monoclinic LiNb10O18 (P2_1/c) by ML-DFT-r2SCAN (remark: without LO-TO splitting) => top zone-centre optical mode 748 cm⁻¹
orthorhombic ZnMn2S4 (Imm2) by ML-DFT-r2SCAN (remark: without LO-TO splitting) => top zone-centre optical mode 359 cm⁻¹
tetragonal Tl4InCl5 (I4) by ML-r²SCAN+rVV10 (remark: without LO-TO splitting) => top zone-centre optical mode 173 cm⁻¹
cubic Be26PdS27 (F-43m) by ML-DFT-r2SCAN (remark: without LO-TO splitting) => top zone-centre optical mode 667 cm⁻¹
K2U3WO12 (P-1) by ML-r²SCAN+U (remark: without LO-TO splitting) => top zone-centre optical mode 864 cm⁻¹
trigonal Gd2Zn3Pd2O8 (P3m1) by ML-DFT-r2SCAN (remark: without LO-TO splitting) => top zone-centre optical mode 646 cm⁻¹
monoclinic Pb3(TaO4)2 (P2_1/c) by ML-DFT-r2SCAN (remark: without LO-TO splitting) => top zone-centre optical mode 836 cm⁻¹
monoclinic ordered Sn0.5Si0.5As (C2/m) by ML-r²SCANh (remark: without LO-TO splitting) => top zone-centre optical mode 467 cm⁻¹
tetragonal Li3NiFe4O8 (P-4m2) by ML-r²SCAN+U (remark: without LO-TO splitting) => top zone-centre optical mode 613 cm⁻¹
orthorhombic La6LuNiO2 (Pnma) by ML-DFT-r2SCAN (remark: without LO-TO splitting) => top zone-centre optical mode 302 cm⁻¹
triclinic C6H6N4O8 (P-1) by ML-r²SCAN+rVV10 (remark: without LO-TO splitting) => top zone-centre optical mode 3453 cm⁻¹
monoclinic Sr2DyMoO6 (P2_1/c) by ML-DFT-r2SCAN (remark: without LO-TO splitting) => top zone-centre optical mode 779 cm⁻¹
LaFeO2(O2) (P-1) by ML-DFT-HSE06 (remark: without LO-TO splitting) => top zone-centre optical mode 835 cm⁻¹
orthorhombic BaNd2Ir2H12Te (Pbam) by ML-DFT-r2SCAN (remark: without LO-TO splitting) => top zone-centre optical mode 2002 cm⁻¹
monoclinic VH2P3O10 (P2_1/c) by ML-r²SCAN+U+rVV10 (remark: without LO-TO splitting) => top zone-centre optical mode 2907 cm⁻¹
Ca2PCl (R-3m) by ML-DFT-r2SCAN (remark: without LO-TO splitting) => top zone-centre optical mode 295 cm⁻¹